Learned estimates of DFT results for possibly hypothetical materials (not calculations).

Formula	Symmetry	Method	Estimated energy band gap [eV]
KAlSb4	#62	ML-r²SCAN	0.62
Na7GaAu2O4	R-3c	ML-r²SCAN	1.69
La4Ir2O	#64	ML-r²SCAN	0.00
Cr4C3N	#42	ML-r²SCAN	0.00